Estimates, from a fitted model

# ML-estimated band gap [eV]; ML-estimated thermal conductivity κ [W/m·K]; ML-estimated mean atomic volume [Å³/atom]; ML-estimated formation enthalpy [eV/atom]
Fe₂InLuO₆ = 1.75 5.9 11.59 -2.3
Zn2PrGaTe5 = 1.02 0.92 29.4 -0.8
Fe₀.₉₆V₀.₀₄O₂ = 1.36 9.4 10.34 -1.4
LiRbSe = 3.19 1.58 26.6 -1.4
Sb₀.₉₈As₀.₀₂F₅ = 6.16 2.15 15.09 -2.3
Sb₂S₀.₀₂Se₂.₉₈ = 1.15 0.91 27.1 -0.26
Ge₀.₈₁Sn₀.₁₉ = 0.44 7.6 24.5 0.02
Zn₀.₀₆Cd₀.₉₄Cr₂S₄ = 1.62 4.07 19.02 -0.9
Na4Ag9(SbS3)4 = 2.00 0.327 22.4 -0.43
Mg₀.₈Ba₀.₂O = 5.62 4.45 12.03 -3.0
Ba₂Sc₀.₉₅Y₀.₀₅TaO₆ = 4.43 4.58 14.01 -3.6
BaGeO₄Zn = 4.89 2.50 15.70 -2.4
Ti₀.₂Ag₂Ge₀.₈O₃ = 2.17 0.78 14.27 -1.2
Bi₁₂Zr₀.₉₈Sn₀.₀₂O₂₀ = 3.11 1.07 16.13 -1.5
Hg2O3 = 2.02 2.23 15.23 -0.16
Ga1.1Sb0.9Se0.003 = 0.60 9.0 27.8 -0.18
Cd₀.₉Co₀.₁H₂O₂ = 3.61 2.64 9.74 -1.1
CuGa₀.₅₉Cr₀.₄₁O₂ = 2.88 4.10 11.11 -1.7
Tl0.2Ag0.8BiTe3 = 0.06 0.493 30.9 -0.17
Sn₀.₇₅Ti₀.₂₅O₂ = 3.61 17.7 11.48 -2.3
Al2AgS3.4Se0.1 = 3.42 1.12 21.5 -1.1
CsPbI₁.₈₈Br₁.₁₂ = 2.04 0.249 43.1 -1.2
AlInSb₂ = 1.09 7.0 31.2 -0.21
HfK₂PbSe₄ = 1.48 0.70 29.0 -1.3
F₁₀MgSn₂ = 6.74 4.20 13.36 -2.9
CdCsLiO₂ = 3.15 1.83 16.71 -1.6
BiSCl0.77I0.23 = 1.75 0.78 26.4 -0.63
BaHg₀.₃₉Cd₀.₆₁Se₂ = 1.93 0.478 30.1 -1.4
Mn6.65Co0.35Sb10Br8O18 = 2.60 1.42 19.61 -1.5
MgNaP = 1.88 4.54 21.4 -0.77
EuSiHgSe4 = 2.16 0.78 26.9 -1.0
Ba₃KS₄SbSe = 2.28 0.61 30.4 -1.7